Neural-network predictions.

1. Ir₂RhC (#194), (0001) face: ML-DFT-r2SCAN vacuum work function 5.47 eV
2. non-crystalline Si₀.₃₈La₀.₂₆Sc₀.₂Ta₀.₁₆O₁.₈₅: ML-DFT-r2SCAN (remark: a learned potential made the glass) formation energy -3.31 eV/atom
3. HgCd₂Te₃ (#9): ML-r2SCAN and r2SCAN+rVV10 εs 13.7
4. rhombohedral YOF(0001) on tetragonal NaMgAs(101), lattice match 3: ML-r2SCAN+rVV10 (remark: this method failed a lab check) ideal work of separation 0.44 J/m²